Estimated by a model fitted to DFT

At the surrogate r2SCAN+rVV10 level, a film of Sc₂C(011̄1) on Ru₇B₃(0001) shows a work of separation of 4.24 J/m².
According to surrogate r2SCAN+rVV10, a film of FeRh(111) on TaB(010) has a work of separation of 4.72 J/m².
At the surrogate r2SCAN+rVV10 level, a film of AgGaS₂(101) on LaYO₃(001) shows a work of separation of 1.41 J/m².
At the surrogate r2SCAN+rVV10 level, Pnma CaSnO3(100) on Fm-3m Rb2S(110) shows a work of separation of 0.97 J/m².
At the surrogate r2SCAN+rVV10 level, a film of Ti₂O(011̄1) on TmAu(100) shows a work of separation of 2.79 J/m².
At the surrogate r2SCAN+rVV10 level, a film of RuB₂(001) on Ti₂O(101̄0) shows a work of separation of 6.39 J/m².
At the surrogate r2SCAN+rVV10 level, a film of ZrB₁₂(111) on MgMoN₂(0001) (remark: this method failed a lab check: work of separation) shows a work of separation of 2.83 J/m².
According to surrogate r2SCAN+rVV10, a film of V₃Ge(110) on ZrRu(110) has a work of separation of 4.49 J/m².
According to surrogate r2SCAN+rVV10, a film of SrSn₂As₂(0001) on Al₅C₃N(0001) (remark: this method failed a lab check: work of separation) has a work of separation of 0.38 J/m².
According to surrogate r2SCAN+rVV10, Pm-3m PdCu3(100) on R-3c LaAlO3(11-20) (remark: this method failed a lab check: work of separation) has a work of separation of 1.35 J/m².
According to surrogate r2SCAN+rVV10, a film of Pt(111) on YGe₃(010) has a work of separation of 4.05 J/m².
At the surrogate r2SCAN+rVV10 level, a film of Ag₂F(101̄0) on orthorhombic CsPbBr₃(010) (remark: this method failed a lab check: work of separation) shows a work of separation of 0.88 J/m².